ML estimates for materials that may not exist (not first-principles results).

ML-HSE run on Ba₂TiS₄ (space group P2₁/m, monoclinic), substitutional niobium impurity at the titanium site (remark: further charges may be stable) finished: (+1/0) thermodynamic transition level above the valence band edge = 2.54 eV
ML-r2SCAN with HSE06 band edges run on SrMg3TiN4 (space group I41/a), Si on Mg's site (remark: further charges may be stable) finished: (+1/0) thermodynamic transition level above the valence band edge = 3.23 eV
ML-r2SCAN+rVV10 with HSE06 band edges run on strontium telluride (space group Fm3̄m, cubic), substitutional chromium impurity at the strontium site (remark: further charges may be stable) finished: (+1/0) thermodynamic transition level above the valence band edge = 0.54 eV
ML-HSE run on Ba2CeThP4 (space group P2/m), P vacancy (remark: further charges may be stable) finished: (+1/0) thermodynamic transition level above the valence band edge = 0.77 eV
ML-HSE run on Zn₄O(AsO₄)₂ (space group P2₁/c, monoclinic), substitutional fluorine impurity at the oxygen site (remark: further charges may be stable) finished: (+1/0) thermodynamic transition level above the valence band edge = 3.73 eV
ML-r2SCAN+rVV10 with HSE06 band edges run on Ge₄S₉ (space group Pca2₁, orthorhombic), substitutional nitrogen impurity at the sulfur site (remark: further charges may be stable) finished: (+1/0) thermodynamic transition level above the valence band edge = 0.68 eV
ML-HSE run on Sr3As6O6N8 (space group P-3), O vacancy (remark: further charges may be stable) finished: (+1/0) thermodynamic transition level above the valence band edge = 0.93 eV
ML-HSE run on Na₅WO₄N (space group Cmc2₁, orthorhombic), substitutional niobium impurity at the tungsten site (remark: further charges may be stable) finished: (+1/0) thermodynamic transition level above the valence band edge = 0.92 eV
ML-r2SCAN with HSE06 band edges run on MgGa₃SnP₅ (space group C222₁, orthorhombic), substitutional silicon impurity at the gallium site (remark: further charges may be stable) finished: (+1/0) thermodynamic transition level above the valence band edge = 2.07 eV
ML-DD-RSH-CAM run on ZnIn2O4 (space group Fd-3m), Zr on In's site (remark: further charges may be stable) finished: (+1/0) thermodynamic transition level above the valence band edge = 4.15 eV
ML-r2SCAN with HSE06 band edges run on Sr₄RhTaO₈ (space group Cmmm, orthorhombic), substitutional lanthanum impurity at the strontium site (remark: further charges may be stable) finished: (+1/0) thermodynamic transition level above the valence band edge = 2.91 eV
ML-r2SCAN with HSE06 band edges run on H₂SiCO (space group P6̄2m, hexagonal), silicon interstitial (remark: further charges may be stable) finished: (+1/0) thermodynamic transition level above the valence band edge = 3.27 eV
ML-HSE run on zirconium trisulfide (space group P2₁/m, monoclinic), substitutional bromine impurity at the sulfur site (remark: further charges may be stable) finished: (+1/0) thermodynamic transition level above the valence band edge = 1.92 eV
ML-r2SCAN with HSE06 band edges run on LiSbF6 (space group R-3), interstitial H (remark: further charges may be stable) finished: (+1/0) thermodynamic transition level above the valence band edge = 5.78 eV
ML-HSE run on Ce2NBr3 (space group I41/a), N on Br's site (remark: further charges may be stable) finished: (+1/0) thermodynamic transition level above the valence band edge = 0.98 eV
ML-r2SCAN with HSE06 band edges run on Ca₂HfO₄ (space group Pbam, orthorhombic), substitutional mercury impurity at the hafnium site (remark: further charges may be stable) finished: (+1/0) thermodynamic transition level above the valence band edge = 0.95 eV